Estimates for ideal, clean interfaces

crystal	functional	remark	W_sep [J m⁻²]
Pnnm CrB4(100) on Fm-3m NaCl(100)	ML-predicted r²SCAN+rVV10	this method failed a lab check: work of separation	1.38
hexagonal Mg(0001)/cubic TaC(100) stack	ML-predicted r²SCAN+rVV10	-	1.42
hexagonal ZrNi3(10-10)/hcp Os(10-10) stack	ML-predicted r²SCAN+rVV10	-	6.19
tetragonal AgYTe2(100)/tetragonal K2PtCl4(001) stack	ML-predicted r²SCAN+rVV10	-	0.17
tetragonal Ti2N(110)/tetragonal NbP(103) stack	ML-predicted r²SCAN+rVV10	-	3.72
cubic YB6(110)/spinel ZnAl2S4(110) stack	ML-predicted r²SCAN+rVV10	this method failed a lab check: work of separation	1.19
Cmcm ZrTe5(010) on P-1 Bi4O7(010)	ML-predicted r²SCAN+rVV10	this method failed a lab check: work of separation	0.24
β-ThCl4(101)/PuBr3-type DyCl3(010) stack	ML-predicted r²SCAN+rVV10	-	0.18
Fd-3m Si(110) on R-3m Sb2Te3(0001)	ML-predicted r²SCAN+rVV10	-	0.74
tetragonal HfH2(112)/fcc Pt(110) stack	ML-predicted r²SCAN+rVV10	-	4.4
Pnnm Pd2B(101) on I4/mmm ZrH2(112)	ML-predicted r²SCAN+rVV10	-	3.15
delafossite PtCoO2(0001)/cubic Mo3Ge(111) stack	ML-predicted r²SCAN+rVV10	-	5.7
TaN(11-20) (P-6m2)/hexagonal ZnS(0001)A stack	ML-predicted r²SCAN+rVV10	this method failed a lab check: work of separation	1.65
fcc Au(111)/cubic ScAl3(110) stack	ML-predicted r²SCAN+rVV10	-	3.06
TiSi2(010) (Cmcm)/cubic AlP(110) stack	ML-predicted r²SCAN+rVV10	this method failed a lab check: work of separation	1.78
orthorhombic CuTe(001)/monoclinic MoO2(100) stack	ML-predicted r²SCAN+rVV10	-	0.44